ML-r2SCAN+rVV10 gives Ba2SbAs (Fm-3m, #225) a 11 component of the elastic stiffness tensor in Voigt notation of 67 GPa.
ML-r2SCAN+rVV10 predicts that YRuGe (Pm, #6) has a 11 component of the elastic stiffness tensor in Voigt notation of 194 GPa.
ML-r2SCAN+rVV10 gives La2RuIr3 (P-3m1) a 11 component of the elastic stiffness tensor in Voigt notation of 260 GPa.
ML-r2SCAN gives Y6Mg23Sb (Fm-3m, #225) a 11 component of the elastic stiffness tensor in Voigt notation of 60 GPa.
ML-r2SCAN gives Sc3RuPd2Sn3 (P-62m, #189) a 11 component of the elastic stiffness tensor in Voigt notation of 203 GPa.
ML-r2SCAN gives Li3Ag2Bi5Pd3Pt2 (F-43m, #216) a 11 component of the elastic stiffness tensor in Voigt notation of 104 GPa.
ML-r2SCAN predicts that TiNbMnRu (P4mm, #99) has a 11 component of the elastic stiffness tensor in Voigt notation of 453 GPa.
ML-r2SCAN predicts that Sr3MnAl3Ge2 (P-62m) has a 11 component of the elastic stiffness tensor in Voigt notation of 87 GPa.
ML-r2SCAN predicts that Nd2(MoO4)3 (C2/c, #15) has a 11 component of the elastic stiffness tensor in Voigt notation of 117 GPa.
ML-r2SCAN+rVV10 predicts that Ni9H6CoGe8S2 (C2, #5) has a 11 component of the elastic stiffness tensor in Voigt notation of 197 GPa.
ML-r2SCAN predicts that Ti3CrSc2N2 (P3m1) has a 11 component of the elastic stiffness tensor in Voigt notation of 274 GPa.
ML-r2SCAN gives RbBiP2O6 (P21, #4) a 11 component of the elastic stiffness tensor in Voigt notation of 60 GPa.
ML-r2SCAN predicts that Y5Mg8CuSi4Mo6 (C2/m, #12) has a 11 component of the elastic stiffness tensor in Voigt notation of 158 GPa.
ML-r2SCAN gives LaMn2Si2N (Cmme, #67) a 11 component of the elastic stiffness tensor in Voigt notation of 213 GPa.
ML-r2SCAN gives Nb2VCo3 (P63/mmc) a 11 component of the elastic stiffness tensor in Voigt notation of 339 GPa.
ML-r2SCAN predicts that TiNbPtAl (Pmmm, #47) has a 11 component of the elastic stiffness tensor in Voigt notation of 221 GPa.
ML-r2SCAN gives YTiAgTe4N4 (Immm) a 11 component of the elastic stiffness tensor in Voigt notation of 126 GPa.
ML-r2SCAN predicts that Mn2Co2Al3 (I4/mmm) has a 11 component of the elastic stiffness tensor in Voigt notation of 235 GPa.
ML-r2SCAN gives Hf7PdCN2 (Cmcm, #63) a 11 component of the elastic stiffness tensor in Voigt notation of 333 GPa.
ML-r2SCAN gives Y4Pt2Al5 (P2/m, #10) a 11 component of the elastic stiffness tensor in Voigt notation of 122 GPa.
ML-r2SCAN gives TiZnAl2 (P4/mmm, #123) a 11 component of the elastic stiffness tensor in Voigt notation of 230 GPa.
ML-r2SCAN predicts that Rh7Pb2 (P-3m1) has a 11 component of the elastic stiffness tensor in Voigt notation of 290 GPa.
ML-r2SCAN+rVV10 gives C6H8CdI2N2 (P21/m) a 11 component of the elastic stiffness tensor in Voigt notation of 19 GPa.
ML-r2SCAN gives CaFe2Sn (F-43m) a 11 component of the elastic stiffness tensor in Voigt notation of 106 GPa.